Machine-learning estimates, not calculations

crystal; theory; remark; W_sep [J m⁻²]
P4/mmm TiAlN2(110) [rock salt (100)] on F-43m NbRuSb(110); ML-estimated r2SCAN+rVV10; this method failed a lab check: work of separation; 1.85